crystal, symmetry, functional, remark, result
1L phosphorene on a NbN (100) electrode, -, ML-r2SCAN+rVV10 with HSE06 band edges, this method failed a lab check, n-type Schottky barrier 0.2 eV
"junction between In0.125Al0.75Ga0.125N and In0.3125Al0.4375Ga0.25N, pseudomorphic on AlN(0001)", -, ML-HSE06 with spin–orbit coupling, this method failed a lab check, CBM of the second layer relative to the first layer -0.9 eV
Sr3V7FeRhO18, C2, ML-r2SCAN+U, -, estimated VBM–CBM gap 0.8 eV
NaUAs4PdS33, P1, "ML-r2SCAN, quasi-harmonic to first order", -, mean linear thermal expansion coefficient at 300 K from r2SCAN 23 ppm/°C